Crystal & Space group & Functional & Reflectance (550 nm) [%] \\
\hline
Sr4Co3B8Ir4Rh & I-4m2 & ML-DFT (r2SCAN) & 40.9 \\
cubic MnPt$_{6}$Cu & Fm$\bar{3}$m & ML-DFT (r2SCAN) & 67.8 \\